Surrogate-model predictions

Ir(111)/La-terminated La2SiO5(010); ML-estimated r²SCAN+rVV10 (remark: this method failed a lab check: a work of adhesion's change between two substrates); separation work 1.08 J/m²
orthorhombic Sr2PdO3(001) with a tetragonal LaCuOSe(100) overlayer; ML-estimated r²SCAN+rVV10; ideal work of separation (W_sep) 0.95 J/m²
cubic PaN(111) with a TiSi2(111) (Fddd) overlayer; ML-estimated r²SCAN+rVV10; ideal work of separation (W_sep) 3.25 J/m²
Pnma Nb2C(201) on Pnma NiGe(001); ML-estimated r²SCAN+rVV10; ideal work of separation (W_sep) 3.41 J/m²
Fm-3m Au(111) on Fd-3m YNi2(100); ML-estimated r²SCAN+rVV10; ideal work of separation (W_sep) 3.06 J/m²
trigonal Ni2In3(10-10) with a tetragonal TiSb2(101) overlayer; ML-estimated r²SCAN+rVV10; ideal work of separation (W_sep) 2 J/m²
monoclinic Ni3Sn4(20-1) with a cubic LuIr2(100) overlayer; ML-estimated r²SCAN+rVV10; ideal work of separation (W_sep) 3.06 J/m²
P2/c Lu2WO6(001) on Pca21 ZrO2(100); ML-estimated r²SCAN+rVV10; ideal work of separation (W_sep) 2.54 J/m²
rhombohedral NaHF2(01-12) with an orthorhombic Sr2Nb2O7(010) overlayer; ML-estimated r²SCAN+rVV10; ideal work of separation (W_sep) 0.55 J/m²
monoclinic Ag2SiS3(001) with a cubic Ir(100) overlayer; ML-estimated r²SCAN+rVV10 (remark: this method failed a lab check: work of separation); ideal work of separation (W_sep) 1.7 J/m²
Fd-3m HfMo2(110) on Fm-3m YB12(110); ML-estimated r²SCAN+rVV10; ideal work of separation (W_sep) 6.14 J/m²
cubic Na(110) with a tetragonal YB4(100) overlayer; ML-estimated r²SCAN+rVV10; ideal work of separation (W_sep) 1.4 J/m²
Fm-3m TiC(100) on I4/mmm In(110); ML-estimated r²SCAN+rVV10; ideal work of separation (W_sep) 1.23 J/m²
Ni(111) on LiCl(001) (rock salt structure); ML-estimated r²SCAN+rVV10 (remark: this method failed a lab check: a work of adhesion's change between two substrates); separation work 0.5 J/m²
Pb(001)/C54-type TiSi2(001); ML-estimated r²SCAN+rVV10 (remark: this method has passed no lab check, and failed one on pairs that react); separation work 1.28 J/m²
hexagonal ThNi2(10-11) with a TiSi2(010) (Cmcm) overlayer; ML-estimated r²SCAN+rVV10; ideal work of separation (W_sep) 3.69 J/m²
hexagonal Ti2GaC(0001) with a tetragonal Pt2Si(112) overlayer; ML-estimated r²SCAN+rVV10; ideal work of separation (W_sep) 4.79 J/m²
orthorhombic AlGaN2(100) [wurtzite (11-20)] with a tetragonal TiAl(101) overlayer; ML-estimated r²SCAN+rVV10 (remark: this method failed a lab check: work of separation); ideal work of separation (W_sep) 2.69 J/m²
I-42m Zr3GeO8(001) on R-3m MgCN2(01-12); ML-estimated r²SCAN+rVV10; ideal work of separation (W_sep) 0.81 J/m²
W(111) (Pm-3n) with a cubic CoGa(111) overlayer; ML-estimated r²SCAN+rVV10; ideal work of separation (W_sep) 6.4 J/m²
cubic Ag(111) with a cubic LaSe(100) overlayer; ML-estimated r²SCAN+rVV10; ideal work of separation (W_sep) 1.28 J/m²
cubic Bi2Ru2O7(111) with a cubic Ni(111) overlayer; ML-estimated r²SCAN+rVV10; ideal work of separation (W_sep) 2.27 J/m²
tetragonal BaWO4(101) with a monoclinic Bi2O3(010) overlayer; ML-estimated r²SCAN+rVV10; ideal work of separation (W_sep) 0.81 J/m²
tetragonal GeO2(100) with a cubic KBr(100) overlayer; ML-estimated r²SCAN+rVV10; ideal work of separation (W_sep) 0.31 J/m²